Estimates from a network trained on simulations for known or invented materials:

formula & space group & case & theory & remark & result \\
\hline
C16H14O4Mo2 & P-1 & - & ML-HSE06 & - & estimated bandgap 3.16 eV \\
hafnium manganese silicide HfMn$_{9}$Si$_{2}$ & P4/mmm & - & ML-r²SCAN & - & B$_{0}$ 94 GPa \\
amorphous SiO2/HfO2 with an oxide layer of 50% Ge and 50% U & - & - & ML-r²SCAN & a learned potential made the glass; this method failed a lab check; the HfO2 is largely crystalline & threshold-voltage change (ΔV$_{TH}$) -0.202 V \\
C$_{16}$H$_{32}$In$_{6}$NiO$_{14}$ & P-1 & - & ML-r2SCAN+rVV10 & - & estimated bandgap 2.33 eV \\
BaSi$_{3}$/a-Al$_{2}$O$_{3}$ interface, with 4.5 O/nm² at the interface & - & - & ML-r²SCAN & a learned potential made the glass & unrelaxed W$_{sep}$ 2.04 J m⁻² \\
intermetallic TiCu$_{2}$ & P6/mmm & - & ML-r²SCAN & - & modulus of rigidity (G) 63 GPa \\
strontium hydride SrH$_{2}$ & Pnma & Va$_\text{H}$ & ML-HSE06 & further charges may be stable & (1−/0) thermodynamic transition level above the valence band edge 4.09 eV \\
radium strontium selenide Ra$_{2}$SrSe$_{3}$ & P-3m1 & (11-21) facet & ML-r²SCAN & - & IP 4.39 eV \\
intermetallic AlCuIn$_{2}$ & P4/mmm & - & ML-r²SCAN & - & B$_{0}$ 70 GPa \\
non-crystalline niobium-antimony-sulfur (39 at.% Nb, 8 at.% Sb and 53 at.% S) & - & - & ML-r2SCAN with HSE06's shift & a learned potential made the glass; this method failed a lab check & estimated Tauc gap 2.12 eV \\
intermetallic LaCo$_{12}$Al$_{6}$ & R-3m & - & ML-r²SCAN & - & average linear thermal expansion coefficient at 300 K 11.4 ppm/°C \\
As$_{2}$BiF & P4/nmm & - & ML-r2SCAN+rVV10 & - & estimated bandgap 0.00 eV \\
W$_{5}$Si$_{3}$(100)/ThIr$_{5}$(11-21) stack & - & - & ML-r2SCAN+rVV10 & this method failed a lab check & ideal work of separation (W$_{sep}$) 4.37 J m⁻² \\
Sn$_{2}$GePd$_{4}$Au & C2 & - & ML-r²SCAN & - & ω$_{p}$ 4.78 eV \\
YP(100)/GaBO$_{3}$(10-14) stack & - & - & ML-r2SCAN+rVV10 & this method failed a lab check & ideal work of separation (W$_{sep}$) 0.86 J m⁻² \\
CaNi3AgB & P6/mmm & - & ML-r2SCAN, quasi-harmonic to first order & - & r2SCAN-calculated average linear thermal expansivity at T = 300 K 12.6 ppm/°C \\
zinc iron germanide ZnFe$_{33}$Ge$_{5}$ & R-3 & (3-2-12) facet & ML-r²SCAN & - & γ$_{surf}$ 2.16 J m⁻² \\
intermetallic PdRh$_{3}$(221) slab & Pm-3m & - & ML-r²SCAN & - & workfunction 4.85 eV \\
podlesnoite (BaCa$_{2}$(CO$_{3}$)$_{2}$F$_{2}$) & - & N$_\text{O}$ & ML-r2SCAN with HSE06 band edges & further charges may be stable & (1−/0) thermodynamic transition level above the valence band edge 3.05 eV \\
non-crystalline Si$_{14.1}$Y$_{11.9}$La$_{11.2}$O$_{62.8}$ & - & - & ML-r²SCAN & a learned potential made the glass & estimated E$_{g}$ (with band tails) 4.47 eV \\
non-crystalline Al$_{26.3}$Si$_{15.5}$O$_{33.8}$N$_{24.4}$ & - & - & ML-r2SCAN+rVV10 & a learned potential made the glass & Young's modulus E 180 GPa \\
strontium tungsten oxide Sr$_{3}$W$_{2}$O$_{9}$ & P4$_{2}$/mnm & Va$_\text{W}$ & ML-HSE06 & further charges may be stable & (0/1+) thermodynamic transition level above the valence band edge 1.43 eV \\
TaSi/a-ZrO$_{2}$ interface & - & - & ML-r²SCAN & a learned potential made the glass & unrelaxed W$_{sep}$ 1.97 J m⁻² \\
V(110)/Re-terminated ReB$_{2}$(0001) interface & - & - & ML-r2SCAN+rVV10 & this method failed a lab check & separation work 5.87 J m⁻² \\
Ta$_{2}$In$_{7}$Cu$_{7}$NiPt$_{17}$ & P3m1 & - & ML-r²SCAN & - & modulus of rigidity (G) 61 GPa \\
RaHAt & P4/nmm & - & ML-r2SCAN+rVV10 & - & hole effective mass 1.02 m_e \\
intermetallic Sr$_{5}$Al$_{2}$Ga$_{10}$Rh$_{6}$ & P-6m2 & - & ML-PBEsol & - & modulus of rigidity (G) 31.2 GPa \\
iron niobium oxide FeNb$_{2}$O$_{7}$ & Cmmm & (110) facet & ML-r2SCAN+U & - & IP 7.21 eV \\
crystalline Mo$_{3}$VN$_{4}$/a-ZrO$_{2}$ interface & - & - & ML-r²SCAN & a learned potential made the glass; this method failed a lab check & effective work function of the metal on the dielectric 3.85 eV \\
lanthanum yttrium germanide LaYGe & I4/mmm & (001) facet & ML-PBEsol & - & workfunction 2.38 eV \\
intermetallic Zr$_{4}$Zn$_{5}$Al$_{9}$(010) slab & Cmmm & - & ML-RPBE & - & hydrogen adsorption energy calculated with the RPBE functional -0.16 eV \\
intermetallic Zr$_{7}$Mg & Fm-3m & - & ML-r²SCAN & - & estimated bandgap 0.00 eV \\